Estimates from a network trained on simulations for real and hypothetical materials (not first-principles results).

1. Ti2S (space group Pnnm): ML-r2SCAN formation energy -1.19 eV per atom
2. NbAu2/3C-SiC(110) Schottky contact: ML-r2SCAN with HSE06 band edges (remark: this method failed a lab check) electron barrier 0.48 eV
3. monolayer GeS on RuO2(110): ML-r2SCAN+rVV10 unrelaxed work of separation 2.06 J/m²
4. ReCaTlO5(101) surface (space group Cmcm), from the bulk band edges: ML-HSE06 ionization potential 6.99 eV
5. In2Y6AsN7 (space group Cmcm): ML-r2SCAN mean electron effective mass 0.43 electron masses
6. BiNi2Au5O12 (space group Cm): ML-r2SCAN+U static dielectric constant 11.0
7. Cr3Si/AlGaN2(10-10) Schottky contact: ML-r2SCAN with HSE06 band edges (remark: this method failed a lab check) electron barrier 1.72 eV
8. Pb5MnO4 (space group P3121), at 300 K: ML-r2SCAN+U isotopically pure lattice thermal conductivity 1.07 W/(m K)